Estimated by a model fitted to DFT

ML-predicted HSE06 run on α-Al2O3, nearest-neighbour pair of substitutional Ti on the Al site and Se occupying one O site (remark: shallow levels aren't counted) finished: 0/-1 charge-state transition energy above the VBM = 6.11 eV
ML-HSE06 run on wurtzite AlN, C interstitial paired with interstitial H (remark: shallow levels aren't counted) finished: ε(+3/+1) referenced to the valence band edge = 1 eV
surrogate HSE06 run on monoclinic HfO2, complex of interstitial Cu and an extra, interstitial H atom (remark: shallow levels aren't counted) finished: location of ε(0/-2) above the valence band edge = 5.2 eV
ML-HSE06 run on crystalline InGaZnO4, with Ga and Zn ordered in rows, Sr substituting for In beside Sc replacing a Ga atom (remark: shallow levels aren't counted) finished: +1/0 charge-state transition energy above the VBM = 0.25 eV
ML-HSE06 run on zinc-blende GaAs, Mo on Ga's site next to Sc on Ga's site (remark: shallow levels aren't counted) finished: position of the +2/+1 level above the VBM = 0.19 eV
surrogate hybrid DFT (HSE06) run on Si, complex formed by a substitutional bismuth dopant and the vanadium interstitial (remark: shallow levels aren't counted) finished: transition level ε(+2/+1) measured from the VBM = 0.57 eV
ML-predicted HSE06 run on 4H-SiC, Si on the C site beside a Pd_C substitution (remark: shallow levels aren't counted) finished: energy of the +1/0 transition above the valence band top = 1.43 eV
ML-predicted HSE06 run on HfZrO4 (Pc), strontium on the zirconium site beside substitutional carbon on the hafnium sublattice, an ordered alloy (remark: shallow levels aren't counted) finished: transition level for -4/-6 relative to the VBM = 5.3 eV
surrogate HSE06 run on zinc-blende GaP, Be_Ga-Cl_i complex (remark: shallow levels aren't counted) finished: E(0/-1) − E_VBM = 1.59 eV
estimated HSE06 run on MgO (Fm-3m), nearest-neighbour pair of one Li atom in place of a host Mg atom and one Re atom in place of a host Mg atom (remark: shallow levels aren't counted) finished: -1/-2 ionization level above the VBM = 6.35 eV
surrogate HSE06 run on cubic Sc2O3 (Ia-3), complex of Be in place of one Sc atom and substitutional Ga on the Sc sublattice (remark: shallow levels aren't counted) finished: 0/-1 level, VBM-referenced = 1.16 eV
ML-estimated HSE06 run on monoclinic ZrO2, complex of W on the Zr sublattice and substitutional Ge on the Zr site at nearest-neighbour separation (remark: shallow levels aren't counted) finished: energy of the +3/+2 transition above the valence band top = 0.16 eV
ML-predicted HSE06 run on bulk 2H-WSe2, Lu substituting for W adjacent to Ag substituting for W (remark: shallow levels aren't counted) finished: -2/-3 ionization level above the VBM = 1.11 eV
estimated HSE06 run on wurtzite GaN (P63mc), complex of a Be_i interstitial and a Be_i interstitial (remark: shallow levels aren't counted) finished: +2/+1 charge-state transition energy above the VBM = 3.04 eV